# Values estimated by a neural network for materials that may not exist (not simulated directly)

compound & symmetry & functional & bulk modulus [GPa] \\
\hline
AlPd4Ba2Ge & P-3m1 & ML-r2SCAN & 63 \\
La2Hf2GeSn2Se & Cmcm & ML-r2SCAN & 85 \\
ScHfP & F-43m & ML-r2SCAN & 107 \\
Nb2TaMnS6 & Cmc21 & ML-r²SCAN+rVV10 & 76 \\
In2Ir3Hf2 & R-3m & ML-r2SCAN & 164 \\
GaKBr4 & Pnna & ML-r²SCAN+rVV10 & 13 \\
Ni3As5 & Cmc21 & ML-r2SCAN & 122 \\
AuPd2CuLa8 & P4/mmm & ML-r2SCAN & 44 \\
RbMo3Se3 & P63/m & ML-r²SCAN+rVV10 & 38 \\
Ba16Bi8I3Br3 & Pmc21 & ML-r²SCAN+rVV10 & 24 \\
AuPt2RhLa6 & R3 & ML-r2SCAN & 49 \\
Li6SiSn2Te3O18 & P-1 & ML-r2SCAN & 110 \\
Ga4AgPtY2 & Amm2 & ML-r2SCAN & 103 \\
TaRu6Mg5 & Cmmm & ML-r2SCAN & 148 \\
Hf8CN4 & R-3m & ML-r2SCAN & 201 \\
IrCuCo2Zn2La6 & P21/m & ML-r2SCAN & 47 \\
Au2RhHf & P4/nmm & ML-r2SCAN & 182 \\
VMnYO5 & P-1 & ML-r²SCAN+U & 101 \\
PdRhMgSc & Pbam & ML-r²SCAN+rVV10 & 131 \\
Al6YNdTe3O21 & P1 & ML-r2SCAN & 186 \\
Zr5NiCo4 & P4/mmm & ML-r2SCAN & 141 \\
HfNa2Te3 & C2/m & ML-r²SCAN+rVV10 & 32 \\
Ni2In2La12Ge5 & Immm & ML-r2SCAN & 50 \\
Ni2PrSi2 & I4/mmm & ML-r2SCAN & 132 \\
Mo5Mn4Ti & P4/mmm & ML-r2SCAN & 160 \\
MnCoGdSrO6 & P1 & ML-r²SCAN+U & 179 \\
Sc2Co2Zn3 & I4/m & ML-r2SCAN & 96 \\
Sr2CaBi2 & P-3m1 & ML-r2SCAN & 28 \\
Na5CuO4 & C2/m & ML-r2SCAN & 56 \\
MnSrGe & P4/nmm & ML-r²SCAN+rVV10 & 49 \\
YHfLaB6 & P6mm & ML-r2SCAN & 175 \\
Nb4Mn8ZrHf3 & P63/m & ML-r2SCAN & 100 \\